Surrogate-model predictions

gallium nitride (GaN), complex formed by interstitial Cu and a P atom occupying a N lattice site (Cu_i–P_N) by ML-HSE (remark: shallow levels aren't counted) -> transition level ε(2+/1+) measured from the VBM 0.66 eV
sinoite (disilicon dinitride oxide), complex formed by a N vacancy and a Te atom occupying a N lattice site (VN–TeN) by ML-estimated HSE (remark: shallow levels aren't counted) -> transition level ε(2+/1+) measured from the VBM 2.05 eV
c-boron nitride, complex formed by interstitial C and a Li atom occupying a B lattice site (C_i–Li_B) by ML-HSE (remark: shallow levels aren't counted) -> acceptor ionization energy (0/1−) 2.42 eV
polar orthorhombic hafnium oxide (#29), complex formed by a P atom occupying an O lattice site and a La atom occupying a Hf lattice site (PO–LaHf) by ML-HSE (remark: shallow levels aren't counted) -> transition level ε(4+/2+) measured from the VBM 2.19 eV
silicon (Si), complex formed by interstitial vanadium and interstitial N by surrogate HSE (remark: shallow levels aren't counted) -> transition level ε(1+/0) measured from the VBM 0.7 eV
wurtzite BeO (P63mc), Lu on Be's site next to W on Be's site by ML-estimated HSE (remark: shallow levels aren't counted) -> transition level ε(1+/0) measured from the VBM 6.9 eV
zinc-blende ZnSe (F-43m), La on Zn's site next to interstitial Ni by ML-HSE (remark: shallow levels aren't counted) -> transition level ε(3+/2+) measured from the VBM 0.08 eV
diamond-cubic Ge (Fd-3m), Sb on Ge's site next to Se on Ge's site by ML-HSE (remark: shallow levels aren't counted) -> transition level ε(2+/1+) measured from the VBM 0.26 eV
4H-silicon carbide (#186), complex formed by interstitial Cl and a Ti atom occupying a Si lattice site (Cl_i–Ti_Si) by ML-predicted HSE (remark: shallow levels aren't counted) -> acceptor ionization energy (0/1−) 2.5 eV
anatase TiO2 (I41/amd), P on Ti's site next to interstitial H by ML-predicted HSE (remark: shallow levels aren't counted) -> transition level ε(2+/0) measured from the VBM 3.44 eV
aluminum nitride (AlN), complex formed by a Zn atom occupying an Al lattice site and a Sn atom occupying an Al lattice site (ZnAl–SnAl) by estimated HSE (remark: shallow levels aren't counted) -> transition level ε(0/2−) measured from the VBM 4.97 eV
α-quartz silica (#154), complex formed by an O vacancy and a Sn atom occupying a Si lattice site (VO–SnSi) by surrogate HSE (remark: shallow levels aren't counted) -> transition level ε(1−/2−) measured from the VBM 7.49 eV
bixbyite indium oxide (#206), complex formed by a Zn atom occupying an In lattice site and a B atom occupying an In lattice site (ZnIn–BIn) by surrogate HSE (remark: shallow levels aren't counted) -> acceptor ionization energy (0/1−) 1.23 eV
HfZrO4 (Pc), Ga on Hf's site next to La on Zr's site, an ordered alloy by surrogate HSE (remark: shallow levels aren't counted) -> transition level ε(1+/0) measured from the VBM 0.65 eV
m-zirconia, complex formed by a Sb atom occupying a Zr lattice site and a Ge atom occupying a Zr lattice site (SbZr–GeZr) by ML-predicted HSE (remark: shallow levels aren't counted) -> transition level ε(1−/3−) measured from the VBM 3.94 eV
β-silicon nitride (#176), complex formed by a Zr atom occupying a Si lattice site and a Ta atom occupying a Si lattice site (ZrSi–TaSi) by estimated HSE (remark: shallow levels aren't counted) -> transition level ε(1−/2−) measured from the VBM 4.95 eV
2H-tungsten disulfide (#194), complex formed by a Sb atom occupying a W lattice site and a Ge atom occupying a W lattice site (SbW–GeW) by ML-estimated HSE (remark: shallow levels aren't counted) -> transition level ε(1−/2−) measured from the VBM 0.73 eV
gallium arsenide (GaAs), complex formed by a Ga vacancy and a Mo atom occupying a Ga lattice site (VGa–MoGa) by estimated HSE (remark: shallow levels aren't counted) -> transition level ε(1+/0) measured from the VBM 0.01 eV
hexagonal lanthanum oxide (#164), complex formed by interstitial Be and a Fe atom occupying a La lattice site (Be_i–Fe_La) by ML-HSE (remark: shallow levels aren't counted) -> transition level ε(2−/3−) measured from the VBM 4.85 eV
monoclinic gallium oxide, complex formed by a N atom occupying an O lattice site and an Al atom occupying a Ga lattice site (NO–AlGa) by surrogate HSE (remark: shallow levels aren't counted) -> transition level ε(4+/3+) measured from the VBM 0.83 eV
alpha-Al2O3 (R-3c), La on Al's site next to Te on O's site by ML-estimated HSE (remark: shallow levels aren't counted) -> transition level ε(1+/0) measured from the VBM 2.48 eV
tetragonal zirconium silicate (ZrSiO4) (#141), complex formed by a P atom occupying a Si lattice site and a Ca atom occupying a Zr lattice site (PSi–CaZr) by estimated HSE (remark: shallow levels aren't counted) -> transition level ε(1−/3−) measured from the VBM 6.14 eV
diamond (carbon), complex formed by substitutional Pd and substitutional N (PdC–NC) by surrogate HSE (remark: shallow levels aren't counted) -> acceptor ionization energy (0/1−) 3.04 eV
zinc-blende Si0.5Ge0.5 (#216), complex formed by a Cd atom occupying a Ge lattice site and an Ag atom occupying a Ge lattice site (CdGe–AgGe), ordered alloy phase by ML-estimated HSE (remark: shallow levels aren't counted) -> acceptor ionization energy (0/1−) 0.25 eV
rutile tin dioxide, complex formed by a Te atom occupying an O lattice site and a Ca atom occupying a Sn lattice site (TeO–CaSn) by estimated HSE (remark: shallow levels aren't counted) -> transition level ε(4+/2+) measured from the VBM 0.96 eV
cadmium telluride (CdTe), complex formed by a W atom occupying a Cd lattice site and a Nb atom occupying a Cd lattice site (WCd–NbCd) by ML-HSE (remark: shallow levels aren't counted) -> transition level ε(2+/1+) measured from the VBM 0.69 eV
gallium antimonide (GaSb), complex formed by interstitial H and a Zr atom occupying a Ga lattice site (H_i–Zr_Ga) by ML-predicted HSE (remark: shallow levels aren't counted) -> transition level ε(2+/0) measured from the VBM 0.1 eV
rhombohedral lanthanum aluminate, complex formed by a Si atom occupying a La lattice site and an In atom occupying an Al lattice site (SiLa–InAl) by surrogate HSE (remark: shallow levels aren't counted) -> transition level ε(1+/1−) measured from the VBM 4.58 eV